Machine-learning estimates for materials that may not exist:

ML-r2SCAN predicts that Ti2CuHf (P21/m) has a 11 component of the elastic stiffness tensor in Voigt notation of 195 GPa.
ML-r2SCAN gives LaF3 (Pnma) a 11 component of the elastic stiffness tensor in Voigt notation of 168 GPa.
ML-r2SCAN gives Hf2MoFe (I4/mmm) a 11 component of the elastic stiffness tensor in Voigt notation of 243 GPa.
ML-r2SCAN predicts that Li3La6Zn4Cd9Ni12 (P63/mmc) has a 11 component of the elastic stiffness tensor in Voigt notation of 124 GPa.
ML-r2SCAN+U predicts that RbNiF3 (P63/mmc) has a 11 component of the elastic stiffness tensor in Voigt notation of 90 GPa.
ML-r2SCAN gives CaGa2Ge2O8 (C2/c) a 11 component of the elastic stiffness tensor in Voigt notation of 115 GPa.
ML-r2SCAN gives HfPt7Si2 (I4/mmm) a 11 component of the elastic stiffness tensor in Voigt notation of 332 GPa.
ML-r2SCAN predicts that Cr4Fe8Co2Ru (Cm) has a 11 component of the elastic stiffness tensor in Voigt notation of 267 GPa.